Surrogate-model predictions

[surrogate r2SCAN+rVV10] P63/mmc Hf(10-11) on Fm-3m LiI(100) (remark: this method failed a lab check: work of separation): work per unit area to separate the interface into two free surfaces = 0.8 J m-2
[surrogate r2SCAN+rVV10] Li(110)/TaN(10−11) (ε-TaN structure) stack (remark: this method has passed no lab check, and failed one on pairs that react): reversible work per unit area to separate the interface into two free surfaces = 2.3 J m-2
[surrogate r2SCAN+rVV10] CaCN2(01-12) with a BaTe(100) overlayer: work per unit area to separate the interface into two free surfaces = 0.4 J m-2
[surrogate r2SCAN+rVV10] Rh2O3(010) with a t-ZrO2(100) overlayer: work per unit area to separate the interface into two free surfaces = 1.6 J m-2
[surrogate r2SCAN+rVV10] P63/mmc V2AlC(10-10) on Fd-3m LaNi2(110): work per unit area to separate the interface into two free surfaces = 2.6 J m-2
[surrogate r2SCAN+rVV10] cubic CdS(100) with a BaO(100) overlayer: work per unit area to separate the interface into two free surfaces = 0.8 J m-2
[surrogate r2SCAN+rVV10] Pm-3n Cr3Si(100) on Pm-3m NbIr3(100): work per unit area to separate the interface into two free surfaces = 5.2 J m-2
[surrogate r2SCAN+rVV10] cubic TaN(100) with a cubic La(111) overlayer: work per unit area to separate the interface into two free surfaces = 2.5 J m-2
[surrogate r2SCAN+rVV10] Cr5B3(001) with a ScPd3(100) overlayer: work per unit area to separate the interface into two free surfaces = 4.7 J m-2
[surrogate r2SCAN+rVV10] ZnSe(100) with a RbAu(110) overlayer: work per unit area to separate the interface into two free surfaces = 0.7 J m-2
[surrogate r2SCAN+rVV10] I-42d CuAlSe2(110) on P21/c SrNb2O6(010): work per unit area to separate the interface into two free surfaces = 0.8 J m-2
[surrogate r2SCAN+rVV10] Ta(110)/PtCoO2(01−12) (delafossite structure) stack (remark: this method has passed no lab check, and failed one on pairs that react): reversible work per unit area to separate the interface into two free surfaces = 4.2 J m-2
[surrogate r2SCAN+rVV10] ThN(100) with a Pd3B(010) overlayer: work per unit area to separate the interface into two free surfaces = 2.8 J m-2
[surrogate r2SCAN+rVV10] CoGa(110) with a VB(010) overlayer: work per unit area to separate the interface into two free surfaces = 4.3 J m-2
[surrogate r2SCAN+rVV10] SiO2(001) (I-42d) with a CaO2(001) overlayer: work per unit area to separate the interface into two free surfaces = 1.2 J m-2
[surrogate r2SCAN+rVV10] P-4m2 HgCdTe2(001) [zincblende (100)] on P43212 Y2Ge2O7(001): work per unit area to separate the interface into two free surfaces = 0.6 J m-2
[surrogate r2SCAN+rVV10] cubic CdS(111)B with a hexagonal CdSe(10-10) overlayer: work per unit area to separate the interface into two free surfaces = 0.7 J m-2
[surrogate r2SCAN+rVV10] Cs2O(10-14) with a CuAu(001) overlayer (remark: this method failed a lab check: work of separation): work per unit area to separate the interface into two free surfaces = 0.7 J m-2
[surrogate r2SCAN+rVV10] CsCuO(100) with an AlN(11-20) overlayer: work per unit area to separate the interface into two free surfaces = 1.4 J m-2
[surrogate r2SCAN+rVV10] Ir(111)/LiF(001) (rock salt structure) stack (remark: this method failed a lab check: a work of adhesion's change between two substrates): reversible work per unit area to separate the interface into two free surfaces = 0.5 J m-2
[surrogate r2SCAN+rVV10] P42/mnm ZnSb2O6(100) on F-43m LiZnN(110): work per unit area to separate the interface into two free surfaces = 1.3 J m-2
[surrogate r2SCAN+rVV10] Ca3PN(100) with a CsHgF3(100) overlayer: work per unit area to separate the interface into two free surfaces = 3.4 J m-2
[surrogate r2SCAN+rVV10] ZrB2(11-20) with a ZrTe3(001) overlayer: work per unit area to separate the interface into two free surfaces = 1.2 J m-2
[surrogate r2SCAN+rVV10] Nb(111) with a TaSi2(0001) overlayer: work per unit area to separate the interface into two free surfaces = 4.5 J m-2
[surrogate r2SCAN+rVV10] HfGeO4(001) with a RbDyS2(0001) overlayer: work per unit area to separate the interface into two free surfaces = 0.3 J m-2
[surrogate r2SCAN+rVV10] YPO4(110) with a Ca4Bi2O(001) overlayer: work per unit area to separate the interface into two free surfaces = 0.5 J m-2
[surrogate r2SCAN+rVV10] Sr(001) on SiC(110) (zinc blende structure) (remark: this method failed its lab check): reversible work per unit area to separate the interface into two free surfaces = 1.9 J m-2
[surrogate r2SCAN+rVV10] Mg2Si(110) with an In(001) overlayer (remark: this method failed a lab check: work of separation): work per unit area to separate the interface into two free surfaces = 1 J m-2
[surrogate r2SCAN+rVV10] FeAs2(010) with a Nb3Pt(110) overlayer (remark: this method failed a lab check: work of separation): work per unit area to separate the interface into two free surfaces = 3 J m-2
[surrogate r2SCAN+rVV10] BaZnOS(110) with a rhombohedral InSe(0001) overlayer: work per unit area to separate the interface into two free surfaces = 0.4 J m-2
[surrogate r2SCAN+rVV10] Nb(100) with a RuO2(101) overlayer: work per unit area to separate the interface into two free surfaces = 4.9 J m-2
[surrogate r2SCAN+rVV10] ZnCl2(100) with a TiC(100) overlayer (remark: this method failed a lab check: work of separation): work per unit area to separate the interface into two free surfaces = 0.7 J m-2